Machine-learning estimates, not calculations

When the Pb (110)/cubic SrZrO3 (110) interface is calculated with estimated r2SCAN+rVV10 (remark: this method failed a lab check: work of separation), the work of separation is 0.51 J/m².

When the BaNbO3 (100)/TiSi2 (010) (Fddd) interface is calculated with estimated r2SCAN+rVV10, the work of separation is 1.94 J/m².